Wherever a method is named below, the value is a machine-learned estimate of what it would give, not a calculation or measurement. Some random noise has been added.

In the ML-r2SCAN description of the aluminum interstitial at the interface of a-Hf₀.₅Zr₀.₅O₁.₄₅N₀.₃₆ on Si (001) (remark: an idealized interface; a learned potential made the glass), the segregation energy (final minus initial energy as the dopant leaves the semiconductor interior for the best interface site) is about -4.07 eV.
Modelling O on S's site next to interstitial Ru in 2H-MoS2 (P63/mmc) with ML-HSE06, one finds that the binding energy (positive if they attract) (between neutral defects) is 0.34 eV.
As for the Sn_Si substitutional defect at the junction of Sr₅Si₃ and SiGe (001) (remark: an idealized interface), the interfacial segregation energy (energy at the preferred interface site, taking the semiconductor interior as zero) with ML-r2SCAN comes out at -0.7 eV.
In the case of the bismuth-zirconium pair (Bi_{O}–Zr_{Al}) in alpha-alumina, the binding energy of the complex (positive if bound) for neutral pair from neutral constituents from ML-HSE06 is about 3.2 eV.
When a complex of Sn incorporated on the B sublattice and the S interstitial in h-boron nitride is treated with ML-HSE06, the binding energy (positive if they attract) (between neutral defects) is about 4.1 eV.
Turning to a nearest-neighbor Mn_Si–Al_i pair in diamond cubic Si, the ML-HSE06 complex binding energy for neutral pair from neutral constituents (energy released on pairing) amounts to about 2.6 eV.
Estimated binding energy (positive if they attract) (between neutral defects) for the F_O-Co_i associate in θ-Al2O3 (ML-HSE06): about -0.1 eV.
Density functional theory with ML-HSE06 puts the binding energy (positive if they attract) (between neutral defects) for magnesium on the hafnium site neighboring carbon on the hafnium site in HfSiO4 (I4_1/amd, tetragonal) at about 1.93 eV.
We consider one silver atom in an interstitial position sitting between the C₄₉-TiSi₂ film and the Ge (001) surface (remark: an idealized interface), for which the ML-r2SCAN segregation energy (energy change on moving the dopant from inside the semiconductor to its most stable interface site) is -2.4 eV.
[ML-HSE06] The pairing energy (isolated neutral defects minus neutral pair, positive if bound) for the first-neighbour pair formed by the Sn_W substitutional defect and a single sulfur adatom in WSe₂ monolayer is about 1.3 eV.
[ML-r2SCAN] The minimum segregation energy (interface minus semiconductor interior, at the most favourable site) for one copper atom in an interstitial position at an interface site in the Sc (hcp)/SiGe (110) stack (remark: an idealized interface) is -2.4 eV.
[ML-HSE06] The E$_b$ (neutral pair from neutral constituents, positive = bound) for the V$_{\mathrm{Ge}}$-Ag$_{\mathrm{Ge}}$ associate in germanium (Ge) is 1.4 eV.
Our ML-r2SCAN+rVV10 estimate of the separation energy per unit area (after relaxation, impurity kept on the side that minimizes the energy) for a film of Y (0001) on MoB (112) with nitrogen at 2.6 atoms per nm² at the interface (remark: this method has passed no lab check, and failed one on pairs that react) is about 3.1 J m-2.
ML-r2SCAN+rVV10 puts the work of separation after relaxation for an overlayer of TiN (001) on Zr-terminated SrZrO₃ (010) with 1/2 ML of boron at the buried interface (remark: this method failed a lab check: a work of adhesion's change between two substrates) at 1.8 J m-2.
The ML-r2SCAN+rVV10 data give the work of separation (relaxed, with the impurity staying on whichever surface gives the lower energy) for the interface between Ru (0001) and BaSO₄ (100) containing 1.1e15 nitrogen atoms per square centimetre (remark: this method failed a lab check: a work of adhesion's change between two substrates) as 0.5 J m-2.
The table lists the ML-r2SCAN best-site segregation energy (interface minus semiconductor interior) for one chromium atom in an interstitial position at the interface of Ge (111) with an overlayer of CoSi₂ (remark: an idealized interface) as -3.3 eV.
In this work, the pair binding strength (energy by which the neutral pair lies below its separate neutral constituents) for one copper atom in place of a host W atom in the first coordination shell of an added scandium atom on top of the layer in WSe₂ monolayer at the ML-HSE06 level is 4.8 eV.
